Surrogate-model predictions

fcc lead(100)/tetragonal Ba₂ZrO₄(001) stack; ML-r²SCAN+rVV10 (remark: this method failed a lab check: work of separation); work of separation 0.48 J/m²
cubic dititanium carbide (110)/cubic barium stannate (110) stack; ML-r²SCAN+rVV10 (remark: this method failed a lab check: work of separation); work of separation 4.31 J/m²
orthorhombic AuSn₄(010)/L12 CuAu₃(100) stack; ML-r²SCAN+rVV10; work of separation 1.88 J/m²
MAX-phase V₂GaC(0001)/hexagonal lead iodide (0001) stack; ML-r²SCAN+rVV10 (remark: this method failed a lab check: work of separation); work of separation 1.32 J/m²
Pm-3m YAg(111) on Pm-3m LaPd3(111); ML-r²SCAN+rVV10; work of separation 2.27 J/m²
orthorhombic palladium monogermanide (111)/cubic cobalt disilicide (111) stack; ML-r²SCAN+rVV10; work of separation 2.35 J/m²
tetragonal titanium hydride (101)/tetragonal PZT 50/50 (100) [perovskite (110)] stack; ML-r²SCAN+rVV10 (remark: this method failed a lab check: work of separation); work of separation 1.33 J/m²
film of bismuth(0001) on titanium disilicide (111) (C49 type); ML-r²SCAN+rVV10 (remark: this method has passed no lab check, and failed one on pairs that react); work of separation 0.68 J/m²
δ-Ni₂Si(101)/fcc aluminum(100) stack; ML-r²SCAN+rVV10; work of separation 3.27 J/m²
bcc vanadium(110)/tetragonal pentamolybdenum trisilicide (101) stack; ML-r²SCAN+rVV10; work of separation 5.08 J/m²
NiAs-type rhodium monotelluride (101̄1)/hexagonal LaGa₂(0001) stack; ML-r²SCAN+rVV10; work of separation 2.9 J/m²
Pm-3m TiRe(111) on Fd-3m Si(100); ML-r²SCAN+rVV10 (remark: this method failed a lab check: work of separation); work of separation 5.26 J/m²
hexagonal sodium phosphide (0001)/rhombohedral alumina(0001) stack; ML-r²SCAN+rVV10; work of separation 2.3 J/m²
D03 LaMg₃(111)/rocksaline MgMoN₂(0001) stack; ML-r²SCAN+rVV10 (remark: this method failed a lab check: work of separation); work of separation 2.36 J/m²
body-centered tetragonal indium(001)/NaCl-type ThGe(100) stack; ML-r²SCAN+rVV10; work of separation 1.36 J/m²
P63/mmc Be(10-11) on Fm-3m Co2FeAl(110); ML-r²SCAN+rVV10; work of separation 4.3 J/m²
C49 zirconium disilicide (010)/cubic Sc₃InN(110) stack; ML-r²SCAN+rVV10; work of separation 2.73 J/m²
film of titanium aluminide (101) on zirconia(111) (baddeleyite type); ML-r²SCAN+rVV10 (remark: this method failed a lab check: a work of adhesion's change between two substrates); work of separation 1.77 J/m²
P-3m1 MgI2(0001) on Fm-3m SrCl2(111); ML-r²SCAN+rVV10; work of separation 0.16 J/m²
tetragonal niobium phosphide (101)/hexagonal Pt₂Si₃(0001) stack; ML-r²SCAN+rVV10; work of separation 2.6 J/m²
orthorhombic neodymium gallate (001)/cubic TiPtSn(110) stack; ML-r²SCAN+rVV10; work of separation 2.05 J/m²
Pnma MoGe2(001) on I41/amd WB(001); ML-r²SCAN+rVV10; work of separation 3.42 J/m²
Cmcm TiSi2(010) on Pmmn Ag3Sn(001); ML-r²SCAN+rVV10; work of separation 2.16 J/m²
α-MoGe₂(001)/monoclinic zinc pyrovanadate (021) stack; ML-r²SCAN+rVV10 (remark: this method failed a lab check: work of separation); work of separation 1.79 J/m²